Machine-learning estimates, not calculations

Calculations on the Ti (10-10)/Au (111) interface with estimated r²SCAN+rVV10 yield a work of separation W_sep of 4.08 J m⁻². Calculations on the LaRu2 (110)/cubic GeTe (110) interface with estimated r²SCAN+rVV10 (remark: this method failed a lab check: work of separation) yield a work of separation W_sep of 2.7 J m⁻². Calculations on the Pd2Si (11-21)/Pt (100) interface with estimated r²SCAN+rVV10 yield a work of separation W_sep of 4 J m⁻². Calculations on the CaF2 (111)/rhombohedral Ga2O3 (0001) interface with estimated r²SCAN+rVV10 yield a work of separation W_sep of 0.67 J m⁻².